Machine-learning estimates, not calculations

According to surrogate r2SCAN+rVV10, niobium(110) on CoSn(0001) has an ideal work of separation (W_sep) of 4.5 J/m².
According to surrogate r2SCAN+rVV10, molybdenum mononitride (10-11) on BaCu2Se2(100) (remark: this method failed a lab check: work of separation) has an ideal work of separation (W_sep) of 2.3 J/m².
At the surrogate r2SCAN+rVV10 level, P63/mmc Tl(10-11) on F-43m AlSb(110) (remark: this method failed a lab check: work of separation) shows an ideal work of separation (W_sep) of 0.7 J/m².
According to surrogate r2SCAN+rVV10, P-421c Pd4Se(110) on Cmcm ZrSi2(001) has an ideal work of separation (W_sep) of 4.1 J/m².
At the surrogate r2SCAN+rVV10 level, ditantalum boride (101) on HoTl(100) shows an ideal work of separation (W_sep) of 3.6 J/m².
According to surrogate r2SCAN+rVV10, Ti5Al2C3(0001) on Zr5Si3(10-10) has an ideal work of separation (W_sep) of 4 J/m².
At the surrogate r2SCAN+rVV10 level, Nb3Pt(110) on Sb2TeSe2(0001) (remark: this method failed a lab check: work of separation) shows an ideal work of separation (W_sep) of 2.7 J/m².
According to surrogate r2SCAN+rVV10, F-43m GaN(110) on Im-3 CoSb3(110) has an ideal work of separation (W_sep) of 1.4 J/m².
According to surrogate r2SCAN+rVV10, orthorhombic strontium zirconate (001) on Li2AgSb(110) has an ideal work of separation (W_sep) of 1 J/m².
According to surrogate r2SCAN+rVV10, Pm-3m TmMg(100) on P63/mmc CuAlO2(10-10) (remark: this method failed a lab check: work of separation) has an ideal work of separation (W_sep) of 2.2 J/m².
According to surrogate r2SCAN+rVV10, C2/m Ni3Sn4(001) on Fd-3m C(110) (remark: this method failed a lab check: work of separation) has an ideal work of separation (W_sep) of 2.8 J/m².
According to surrogate r2SCAN+rVV10, PtIn2(110) on hexagonal lanthanum(0001) has an ideal work of separation (W_sep) of 2.5 J/m².
According to surrogate r2SCAN+rVV10, scandium digermanide (010) on NbRh3(100) has an ideal work of separation (W_sep) of 4.9 J/m².
According to surrogate r2SCAN+rVV10, strontium metaantimonate (10-12) on Bi2GeO5(100) has an ideal work of separation (W_sep) of 1.7 J/m².
According to surrogate r2SCAN+rVV10, Hf3Te2(001) on hafnium oxide (001) [Pbca] (remark: this method failed a lab check: work of separation) has an ideal work of separation (W_sep) of 0.4 J/m².
According to surrogate r2SCAN+rVV10, tantalum hemicarbide (01-11) on zinc germanium arsenide (101) (remark: this method failed a lab check: work of separation) has an ideal work of separation (W_sep) of 1.9 J/m².
At the surrogate r2SCAN+rVV10 level, ScPdSb(110) on magnesium tetraboride (101) shows an ideal work of separation (W_sep) of 1.9 J/m².
At the surrogate r2SCAN+rVV10 level, P6/mmm LaZn5(0001) on Fm-3m YH2(111) shows an ideal work of separation (W_sep) of 1.7 J/m².
According to surrogate r2SCAN+rVV10, tantalum dioxide (110) on HfMo2(110) has an ideal work of separation (W_sep) of 3.2 J/m².
At the surrogate r2SCAN+rVV10 level, ErMg(110) on tetragonal molybdenum dioxide (100) shows an ideal work of separation (W_sep) of 3.7 J/m².
According to surrogate r2SCAN+rVV10, P63/mmc La(0001) on Pm-3m TaIr3(110) has an ideal work of separation (W_sep) of 4.5 J/m².
According to surrogate r2SCAN+rVV10, diniobium carbide (01−11) covered by AgMg(110) (remark: this method has passed no lab check, and failed one on pairs that react) has a separation work of 2.3 J/m².
According to surrogate r2SCAN+rVV10, potassium tantalate (100) on titanium dioxide (112) [I41/amd] has an ideal work of separation (W_sep) of 1.2 J/m².
At the surrogate r2SCAN+rVV10 level, cesium sulfide (001) on silver gallium selenide (110) shows an ideal work of separation (W_sep) of 0.4 J/m².